ML estimates for materials that may not exist (not simulated directly).

When SrHfMn6Se9S3 (space group P4/mmm) is calculated with ML-r2SCAN+rVV10, the shear modulus of elasticity is 28.2 GPa.
When Rh2IrNi3Mg2Y7 (space group No. 12) is calculated with ML-r²SCAN, the shear modulus of elasticity is 31.1 GPa.
When Pd16Si31As (space group No. 5) is calculated with ML-r²SCAN, the shear modulus of elasticity is 33.8 GPa.
We ran ML-r²SCAN on Ta4Ti7Nb4Al7Au8 (space group C2) and found that its shear modulus of elasticity is 76 GPa.
We ran ML-r2SCAN+U on Sn2Cu2FeF12 (space group P-1) and found that its shear modulus of elasticity is 22.6 GPa.
We ran ML-r2SCAN+rVV10 on Bi5Y6Se (space group No. 12) and found that its shear modulus of elasticity is 39.9 GPa.
When CsTi5Nb5TlSe16 (space group P1) is calculated with ML-r²SCAN, the shear modulus of elasticity is 23.2 GPa.
We ran ML-r²SCAN on NiCaB3 (space group No. 63) and found that its shear modulus of elasticity is 128 GPa.